Estimated by a model fitted to DFT

cubic ZnTe, titanium replacing zinc complexed with lithium in an interstitial position | ML-HSE06 | binding energy (energy released on pairing) for Ti_Zn′ + Li_i^• → (Ti_Zn–Li_i)^× 0.55 eV
wurtzite AlN, silicon hopping between interstitial positions, doubly positive | ML-r2SCAN | migration barrier 1.36 eV